Predictions of a model fitted to DFT for possibly hypothetical materials (not calculations).

Ba2Pt3AgBi4 (P-4m2) | ML-r2SCAN meta-GGA | modulus of rigidity: 21 GPa
gallium nitride with an a-Ge0.9Y0.1O1.42N0.35 overlayer | ML-r2SCAN with hybrid band edges (remark: a learned potential made the glass; this method failed a lab check) | conduction band offset (CBO, barrier for electrons): 0.8 eV